We used a machine-learned model to estimate what the named method would give for every value below; these are not calculations or measurements. Some random noise has been added.

For Fe substituting for Si and substitutional W on the Si site on neighbouring sites in SiGe, the binding energy (neutral pair relative to its separate neutral parts, positive if bound) at the ML-HSE06 level of theory is 0.7 eV.
Note on a single Pt interstitial trapped by a vacancy whose nearest neighbours include two Se in Ge (Fd-3m): interstitial detachment energy (cost of moving the added interstitial far from the cluster, all species neutral) with ML-HSE06 is about 2.5 eV.
With exchange and correlation described by ML-HSE06, the binding energy for Co occupying one Si site and B at a site normally held by Si in adjacent positions in the SiGe, ordered as zinc blende (the real alloy is random) lattice (remark: all defects neutral) is 0.3 eV.
The ML-HSE06 number for the binding energy of the added interstitial of a vacancy decorated with four Se on adjacent substitutional sites in silicon after capturing one S atom in an interstitial position (remark: all defects neutral) is 1.1 eV.
Density functional theory with ML-HSE06 puts the incremental binding energy (separate cluster and interstitial minus the combined complex, all neutral) for the complex formed when an extra Zr atom between lattice sites joins the C4V cluster in Ge at about 6.0 eV.
For the pair binding energy (neutral charge states, negative if unbound) for Bi at a site normally held by Si adjacent to an extra B atom between lattice sites in SiGe (F-43m), the ML-HSE06 value is about 0.50 eV.
